Rough figures, taken from calculations and perturbed at random

Within approximate r2SCAN, sulfur diffusing interstitially in YOF (R-3m) (rhombohedral, 2- charge state) (remark: In r2SCAN a form with the displaced host atom further from the guest, or the host further rearranged, lies up to 0.2 eV below the lowest compact form) is found to have a (0 0 1) in-plane migration barrier of 0.93 eV.
Within approximate HSE06, germanium substituting for zirconium paired with nitrogen substituting for oxygen (GeZr–NO) in m-ZrO₂ is found to have a (1-/3-) transition level above the valence band of 4.02 eV.
Within approximate HSE06, a substitutional gold atom paired with the lithium interstitial (Au_Si–Liᵢ) in Si is found to have a (1+/0) donor level above the valence band of 0.12 eV.
Zn migration by the interstitial mechanism in Al2O3 (C2/m) (θ-phase, charge 0) was studied in approximate HSE06, where its migration energy along [0 1 0] equals 0.04 eV.